Surrogate-model predictions

At the ML-estimated r2SCAN+rVV10 level, the Hf3AlN(001)/V(100) interface shows a work of separation per unit area of 3.79 J m⁻².